A fitted model's guesses for real and hypothetical materials

Q: What does ML-DFT (r2SCAN) give for CaRh7As2 (P4/mbm)?
A: The bulk over shear modulus is 2.57.

Q: What does ML-DFT (r2SCAN) give for Mg4Cr6In2Ge9 (Pnma)?
A: The bulk over shear modulus is 1.28.

Task: estimate the ML-DFT (r2SCAN) result for HfMg4ScAg2 (Cmcm).
Answer: resistivity times mean free path 17.2 ×10⁻¹⁶ Ω m²

Q: What does ML-r²SCAN+rVV10 give for CsHf3Te3 (P63/m)?
A: The formation energy with spin-orbit coupling is -0.84 eV/atom.